The following values are all machine-learning estimates of the named functional's results, rather than calculations or measurements. Some random noise has been added.

When the complex formed when one Ag atom in an interstitial position joins a vacant site bordered by four Al in substitutional positions in germanium is treated with ML-predicted HSE06, the trapping energy (energy released when the neutral cluster binds one more neutral interstitial) is 2.7 eV.
Going by ML-predicted r2SCAN, the segregation energy (minimum dopant energy over interface sites minus its energy within the semiconductor) for a single N atom replacing Ge at the interface that Ge(001) forms with Os (hcp) (remark: an idealized interface) should be -2.2 eV.
Estimated pair binding strength (energy by which the neutral pair lies below its separate neutral constituents) for a pair of adjacent defects in monolayer MoS2 comprising an added Pd atom on top of the layer and an added Pt atom on top of the layer (ML-predicted HSE06): about 2.2 eV.
ML-predicted HSE06 | the vanadium interstitial and F at an interstitial site side by side in anatase TiO2 (remark: all defects neutral) | defect-defect binding energy | 3.6 eV
In the case of GaN(11-20) (wurtzite structure) coated with Sb(0001), with 8.8e14 C atoms per square centimetre at the boundary (remark: not checked against measurements), the relaxed separation work (lower of the values for leaving the impurity on the film or on the substrate) from ML-predicted r2SCAN is 0.0 J/m².
System: fluorite-type CeO2(111) coated with Co(0001), with Cl at a coverage of 0.43 ML at the boundary (remark: not checked against measurements); functional: ML-predicted r2SCAN; work of separation (relaxed, with the impurity staying on whichever surface gives the lower energy): 0.28 J/m2.
ML-predicted r2SCAN+rVV10 | the Re(0001)/MoO2(010) (tugarinovite structure) interface after the addition of 3.7 atoms of H per square nanometre (remark: this method has passed no lab check, and failed one on pairs that react) | work of separation (relaxed separated slabs minus the joined interface, per unit area, with the impurity on its preferred side) | 2.2 J/m²
In ML-predicted r2SCAN+rVV10, the relaxed separation work associated with the interface between W(110) and quartz-type SiO2(0001) containing 7.3 atoms of Cl per square nanometre (remark: this method failed a lab check: a work of adhesion's change between two substrates) is 0.3 J/m2.
The ML-predicted r2SCAN prediction for the segregation energy per atom (most stable interface position minus a position inside the semiconductor) of Au at an interstitial site at the interface of Mn5Ge3 (Mn5Si3 type) on SiGe(110) (remark: an idealized interface) is -3.20 eV.
The ML-predicted HSE06 total cluster binding energy for a cluster of three N and one Al substituted next to a vacancy in germanium (remark: all defects neutral) is about 5.4 eV.
The ML-predicted HSE06 pair stabilization energy (energy saved by combining two neutral defects into a neutral complex) for interstitial Hf immediately neighbouring a single Si atom replacing N in wurtzite AlN is 5.05 eV.
At the ML-predicted r2SCAN+rVV10 level, the relaxed separation work (lower of the values for leaving the impurity on the film or on the substrate) for a film of NiAl(110) on TaB(111) (CrB structure) with 1.2e15 atoms/cm² of P at the interface (remark: this method has passed no lab check, and failed one on pairs that react) is about 1.30 J/m².
In this work, the relaxed separation energy per unit area for the Cu(111)/rutile-type IrO2(101) stack with O at an areal density of 14.3 nm^-2 between the layers (remark: not checked against measurements) at the ML-predicted r2SCAN level is 1.6 J/m².
For the complex formed when the Al_i defect joins the CV cluster in germanium, the ML-predicted HSE06 neutral-interstitial binding energy is 6.3 eV.
In ML-predicted HSE06, the binding energy (neutral pair relative to its separate neutral parts, positive if bound) associated with the 1NN complex of one Ru atom in an interstitial position with one Cu atom in an interstitial position in hafnon, HfSiO4 is about 0.5 eV.
Going by ML-predicted r2SCAN+rVV10, the relaxed interfacial work of separation for the Cu(111)-on-Fe2P-type Pd2Si(10-11) interface carrying S at 5.9 atoms per nm² (remark: this method has passed no lab check, and failed one on pairs that react) should be 1.33 J/m².
